Output of a DFT surrogate for known or invented materials (not first-principles results)

Compound & Space group & System & Theory & Remark & Result \\
\hline
single-layer HfSe$_{2}$ in contact with Ni (111) & - & - & ML-r²SCAN+rVV10 with HSE06 band edges & this method failed a lab check & n-SBH 0.23 eV \\
YSc3Se6 & C2/m & - & ML-r²SCAN & - & static dielectric constant ε$_{0}$ 19.9 \\
HfSiO$_{4}$ (100) contacted by NbAs (001) & - & - & ML-r²SCAN+rVV10 with HSE06 band edges & this method failed a lab check & n-SBH 2.25 eV \\
tetragonal Y$_{4}$In$_{3}$ & I4/mmm, #139 & - & ML-r²SCAN & - & bulk modulus B$_{0}$ 57 GPa \\
cubic ZrAs & P2$_{1}$3, #198 & (110) surface plane & ML-r²SCAN & - & γ$_{surf}$ 1.34 J/m² \\
orthorhombic ScMg$_{6}$Ga$_{6}$ & Immm, #71 & - & ML-r²SCAN & - & enthalpy of formation -0.17 eV/atom \\
trigonal Ti$_{5}$Be$_{2}$B$_{8}$N$_{2}$ & P$\bar{3}$m1, #164 & - & ML-r²SCAN & - & estimated band-gap energy 0.00 eV \\
monoclinic Tb$_{7}$Ga$_{2}$Ag$_{7}$S$_{17}$ & C2/c, #15 & - & ML-r²SCAN & without LO-TO splitting & highest phonon wavenumber at q = 0 (without LO–TO splitting) 373 1/cm \\